# Properties predicted by machine learning for known or invented materials (not calculations)

We ran ML-r2SCAN+rVV10 with HSE06 band edges on monolayer SnSe contacted by VTe2 (remark: this method failed a lab check) and found that its Φ_Bn is 1.3 eV.